Estimates for ideal, clean interfaces

tetragonal TaO₂(100) on cubic ScAl₃(111); ML-r²SCAN+rVV10; work of separation 1.7 J m-2
orthorhombic HfSi(110) on rhombohedral InF₃(101̄4); ML-r²SCAN+rVV10 (remark: this method failed a lab check: work of separation); work of separation 2.06 J m-2
hexagonal Ti(0001) on monoclinic HfO₂(101̄); ML-r²SCAN+rVV10 (remark: this method failed a lab check: work of separation); work of separation 2.44 J m-2
Pm-3m NdHg(110) on I4/mmm Bi2O2Se(103); ML-r²SCAN+rVV10 (remark: this method failed a lab check: work of separation); work of separation 2.16 J m-2
half-Heusler VFeSb(100) on tetragonal LaOF(100); ML-r²SCAN+rVV10; work of separation 1.33 J m-2
P63/mmc Cr2AlC(10-10) on I4/mmm Pa(110); ML-r²SCAN+rVV10; work of separation 3.47 J m-2
I4/mmm In(110) on P41212 Ti5Si4(100); ML-r²SCAN+rVV10; work of separation 2.2 J m-2
NiAl(110) on a PbWO₄(001) (scheelite structure) substrate; ML-r²SCAN+rVV10 (remark: this method failed a lab check: a work of adhesion's change between two substrates); work of separation 0.72 J m-2
hexagonal Tm(0001) on cubic Li₃Sb(111); ML-r²SCAN+rVV10 (remark: this method failed a lab check: work of separation); work of separation 1.27 J m-2
P63/mmc V2AlC(0001) on P-3m1 CaZn2As2(0001); ML-r²SCAN+rVV10 (remark: this method failed a lab check: work of separation); work of separation 2.74 J m-2
tetragonal Ba₂Nb₅O₉(001) on WC-type ZrTe(101̄0); ML-r²SCAN+rVV10; work of separation 0.96 J m-2
Im-3m Cs(110) on I41md TaAs(103); ML-r²SCAN+rVV10; work of separation 0.91 J m-2
Fm-3m Co2MnSi(111) on P63/mmc Cr2AlC(0001); ML-r²SCAN+rVV10; work of separation 5.19 J m-2
tetragonal MnIr(112) on cubic TiC(100); ML-r²SCAN+rVV10; work of separation 3.03 J m-2
orthorhombic RbO(001) on orthorhombic MgTe₂O₅(110); ML-r²SCAN+rVV10; work of separation 0.5 J m-2
rhombohedral Ni₃Se₂(011̄2) on hexagonal Tc(0001); ML-r²SCAN+rVV10; work of separation 2.85 J m-2